Machine-learning estimates, not calculations

Q: What does estimated r2SCAN+rVV10 give for TaP (101) on a SrBi2O4 (100) substrate (remark: this method failed a lab check: work of separation)?
A: The work of separation (WoS) is 0.96 J/m².

Q: What does estimated r2SCAN+rVV10 give for LaRh2 (110) on a Ho2O3 (110) substrate (remark: this method failed a lab check: work of separation)?
A: The work of separation (WoS) is 1.85 J/m².

Q: What does estimated r2SCAN+rVV10 give for VN (100) on a BaS (100) substrate (remark: this method failed a lab check: work of separation)?
A: The work of separation (WoS) is 0.66 J/m².

Q: What does estimated r2SCAN+rVV10 give for Bi2O2S (110) on a Ge (100) substrate?
A: The work of separation (WoS) is 0.83 J/m².

Task: estimate the estimated r2SCAN+rVV10 result for SrSn (010) on a RhSi (110) substrate.
Answer: work of separation (WoS) 1.51 J/m²

Q: What does estimated r2SCAN+rVV10 give for V2C (110) on a BeS (100) substrate (remark: this method failed a lab check: work of separation)?
A: The work of separation (WoS) is 2.71 J/m².

Q: What does estimated r2SCAN+rVV10 give for orthorhombic perovskite-structured NaTaO3 (001) covered by Be (0001) (remark: this method failed a lab check: a work of adhesion's change between two substrates)?
A: The interfacial cleavage energy is 0.88 J/m².

Task: estimate the estimated r2SCAN+rVV10 result for P213 PtAl(100) on I4/mcm Ta5Si3(110).
Answer: work of separation (WoS) 3.61 J/m²

Task: estimate the estimated r2SCAN+rVV10 result for ScNi2 (100) on a PrPt2 (100) substrate.
Answer: work of separation (WoS) 3.6 J/m²

Task: estimate the estimated r2SCAN+rVV10 result for Pm-3m YMg(110) on I-42d SiO2(110) (remark: this method failed a lab check: work of separation).
Answer: work of separation (WoS) 2.67 J/m²

Task: estimate the estimated r2SCAN+rVV10 result for I4/mmm In(001) on Pbcn AlTaO4(010) (remark: this method failed a lab check: work of separation).
Answer: work of separation (WoS) 0.54 J/m²

Task: estimate the estimated r2SCAN+rVV10 result for LaCuOS (102) on a KZnF3 (100) substrate.
Answer: work of separation (WoS) 1.11 J/m²

Task: estimate the estimated r2SCAN+rVV10 result for litharge-structured SnO (001) covered by La (111) (remark: this method failed a lab check: a work of adhesion's change between two substrates).
Answer: interfacial cleavage energy 0.95 J/m²

Task: estimate the estimated r2SCAN+rVV10 result for P21/c MoO2(10-1) on P-62m Pd2Ge(11-21).
Answer: work of separation (WoS) 1.25 J/m²

Task: estimate the estimated r2SCAN+rVV10 result for Pm-3m HoTl(111) on Fm-3m NiSi2(110).
Answer: work of separation (WoS) 2.33 J/m²

Q: What does estimated r2SCAN+rVV10 give for In (110) on a Ni2B (211) substrate?
A: The work of separation (WoS) is 2.53 J/m².

Q: What does estimated r2SCAN+rVV10 give for YGa2 (0001) on a TiB2 (10-12) substrate?
A: The work of separation (WoS) is 3.03 J/m².

Task: estimate the estimated r2SCAN+rVV10 result for Pm-3m HoMg(100) on Pm-3m VIr3(110).
Answer: work of separation (WoS) 4.76 J/m²

Task: estimate the estimated r2SCAN+rVV10 result for Pm-3m ZrRh3(100) on Im-3m W(111).
Answer: work of separation (WoS) 5.24 J/m²

Task: estimate the estimated r2SCAN+rVV10 result for TmTl (111) on a BaHBr (001) substrate (remark: this method failed a lab check: work of separation).
Answer: work of separation (WoS) 0.61 J/m²

Task: estimate the estimated r2SCAN+rVV10 result for Zr3Al3C5 (0001) on a V2AlC (10-10) substrate.
Answer: work of separation (WoS) 1.84 J/m²

Task: estimate the estimated r2SCAN+rVV10 result for Nb3Sn (100) on an YAg (110) substrate.
Answer: work of separation (WoS) 2.81 J/m²

Task: estimate the estimated r2SCAN+rVV10 result for C2 Ni5Ge3(100) on Fm-3m Li3Sb(100) (remark: this method failed a lab check: work of separation).
Answer: work of separation (WoS) 2.05 J/m²

Task: estimate the estimated r2SCAN+rVV10 result for TiTc (111) on an IrO2 (110) substrate.
Answer: work of separation (WoS) 4.79 J/m²